Machine-learning estimates, not calculations

An extra, interstitial oxygen atom beside a hafnium vacancy in monoclinic HfO2 (P21/c) was studied in ML-HSE06, where its binding energy (positive if they attract) (v_Hf(-2) + O_i(0) → v_Hf–O_i(-2)) equals 2.07 eV.
The nearest-neighbour pair of the B-on-Si substitution and In substituting for Ge in SiGe, ordered as zinc blende (the real alloy is random) was studied in surrogate HSE06, where its binding energy (positive if they attract) (Fermi level at the valence band's top) equals -0.28 eV.